Estimated by a model fitted to DFT

According to ML-predicted r2SCAN+rVV10, the Sb (0001) (R-3m)/TaN (10-10) (P-6m2) interface has a work per unit area to separate the interface into two free surfaces of 0.53 J/m².
At the ML-predicted r2SCAN+rVV10 level, the Zr (10-10) (P6_3/mmc)/Mo3Ga (100) (Pm-3n) interface shows a work per unit area to separate the interface into two free surfaces of 4.88 J/m².
At the ML-predicted r2SCAN+rVV10 level, the MoB (001) (I4_1/amd)/PtGeSe (010) (Pca2_1) interface (remark: this method failed a lab check: work of separation) shows a work per unit area to separate the interface into two free surfaces of 1.65 J/m².
At the ML-predicted r2SCAN+rVV10 level, AlF3 (11−20) covered by Ni (001) (remark: this method failed a lab check: a work of adhesion's change between two substrates) shows a reversible work per unit area to separate the interface into two free surfaces of 0.4 J/m².
At the ML-predicted r2SCAN+rVV10 level, Pm-3m TiRe(100) on Pm-3m Ti3AlN(110) shows a work per unit area to separate the interface into two free surfaces of 5.81 J/m².
At the ML-predicted r2SCAN+rVV10 level, the Tb (0001) (P6_3/mmc)/ZrW2 (110) (Fd-3m) interface shows a work per unit area to separate the interface into two free surfaces of 3.92 J/m².
According to ML-predicted r2SCAN+rVV10, the LaZn5 (11-21) (P6/mmm)/CoGa (110) (Pm-3m) interface has a work per unit area to separate the interface into two free surfaces of 2.53 J/m².
According to ML-predicted r2SCAN+rVV10, P63/mmc InGaO3(11-20) on Fm-3m NiO(100) has a work per unit area to separate the interface into two free surfaces of 1.3 J/m².
According to ML-predicted r2SCAN+rVV10, the Ti2GaN (10-11) (P6_3/mmc)/AlTi4N3 (0001) (P6_3/mmc) interface has a work per unit area to separate the interface into two free surfaces of 4.19 J/m².
According to ML-predicted r2SCAN+rVV10, Fm-3m NbC(100) on Pmn21 Cu2HgSiS4(110) (remark: this method failed a lab check: work of separation) has a work per unit area to separate the interface into two free surfaces of 0.73 J/m².
At the ML-predicted r2SCAN+rVV10 level, the TiSi2 (010) (Cmcm)/TeO3 (01-12) (R-3c) interface (remark: this method failed a lab check: work of separation) shows a work per unit area to separate the interface into two free surfaces of 6.46 J/m².
At the ML-predicted r2SCAN+rVV10 level, the Sn (100) (I4_1/amd)/BN (0001) (P6_3/mmc) interface (remark: this method failed a lab check: work of separation) shows a work per unit area to separate the interface into two free surfaces of 0.36 J/m².
According to ML-predicted r2SCAN+rVV10, Fm-3m AcH2(110) on P4/mbm Hf3Si2(110) has a work per unit area to separate the interface into two free surfaces of 1.86 J/m².
At the ML-predicted r2SCAN+rVV10 level, Re(0001) on HfSiO4(100) (zircon structure) (remark: this method failed a lab check: a work of adhesion's change between two substrates) shows a reversible work per unit area to separate the interface into two free surfaces of 0.95 J/m².
According to ML-predicted r2SCAN+rVV10, the Tc (0001) (P6_3/mmc)/Y5Ge3 (0001) (P6_3/mcm) interface has a work per unit area to separate the interface into two free surfaces of 3.2 J/m².
According to ML-predicted r2SCAN+rVV10, the LaRu2 (111) (Fd-3m)/ThNi2 (10-10) (P6/mmm) interface has a work per unit area to separate the interface into two free surfaces of 3.58 J/m².
According to ML-predicted r2SCAN+rVV10, MoSi2 (110) covered by Pt3Sn (111) (remark: this method has passed no lab check, and failed one on pairs that react) has a reversible work per unit area to separate the interface into two free surfaces of 3.56 J/m².
According to ML-predicted r2SCAN+rVV10, the Pd3Sn (100) (Pm-3m)/Ru (0001) (P6_3/mmc) interface has a work per unit area to separate the interface into two free surfaces of 4.06 J/m².
At the ML-predicted r2SCAN+rVV10 level, the ScB2 (10-11) (P6/mmm)/MgTa2O6 (100) (P4_2/mnm) interface (remark: this method failed a lab check: work of separation) shows a work per unit area to separate the interface into two free surfaces of 1.75 J/m².
According to ML-predicted r2SCAN+rVV10, the TaN (10-10) (P-6m2)/V2AlC (0001) (P6_3/mmc) interface has a work per unit area to separate the interface into two free surfaces of 4.68 J/m².
At the ML-predicted r2SCAN+rVV10 level, the Cr (110) (Im-3m)/RbCl (110) (Fm-3m) interface (remark: this method failed a lab check: work of separation) shows a work per unit area to separate the interface into two free surfaces of 0.57 J/m².
At the ML-predicted r2SCAN+rVV10 level, the Rb2S3 (010) (Cmc2_1)/Sr3BiN (110) (Pm-3m) interface shows a work per unit area to separate the interface into two free surfaces of 1.07 J/m².
At the ML-predicted r2SCAN+rVV10 level, the TbZn (110) (Pm-3m)/Ta5Si3 (110) (I4/mcm) interface shows a work per unit area to separate the interface into two free surfaces of 3.34 J/m².
According to ML-predicted r2SCAN+rVV10, the TiSi2 (010) (Fddd)/Ni (100) (Fm-3m) interface has a work per unit area to separate the interface into two free surfaces of 4.31 J/m².
According to ML-predicted r2SCAN+rVV10, the TiRu (110) (Pm-3m)/Pd2B (010) (Pnnm) interface has a work per unit area to separate the interface into two free surfaces of 3.63 J/m².
According to ML-predicted r2SCAN+rVV10, the MgS (100) (Fm-3m)/Gd2Ti2O7 (100) (Fd-3m) interface has a work per unit area to separate the interface into two free surfaces of 0.88 J/m².
At the ML-predicted r2SCAN+rVV10 level, the CrSBr (001) (Pmmn)/HfO2 (101) (P4_2/nmc) interface shows a work per unit area to separate the interface into two free surfaces of 0.24 J/m².
At the ML-predicted r2SCAN+rVV10 level, P-3m1 PtSe2(0001) on P63/mmc Zr2InN(10-10) shows a work per unit area to separate the interface into two free surfaces of 1.16 J/m².
At the ML-predicted r2SCAN+rVV10 level, the Ir2Si (001) (Pnma)/AgAlSe2 (101) (I-42d) interface (remark: this method failed a lab check: work of separation) shows a work per unit area to separate the interface into two free surfaces of 1.77 J/m².
According to ML-predicted r2SCAN+rVV10, the MnPt (001) (P4/mmm)/BaTiO3 (100) (P4mm) interface (remark: this method failed a lab check: work of separation) has a work per unit area to separate the interface into two free surfaces of 2.46 J/m².
According to ML-predicted r2SCAN+rVV10, Im-3m V(110) on Im-3m Fe(111) has a work per unit area to separate the interface into two free surfaces of 5.37 J/m².
According to ML-predicted r2SCAN+rVV10, the Co (0001) (P6_3/mmc)/TmNiSb (100) (F-43m) interface (remark: this method failed a lab check: work of separation) has a work per unit area to separate the interface into two free surfaces of 2.6 J/m².